1. La₂Si₂Pb₃ (space group C2/m, no. 12): ML-r2SCAN, quasi-harmonic to first order direction-averaged linear expansion coefficient αL(300 K) computed with the r2SCAN functional 14.9 10⁻⁶/K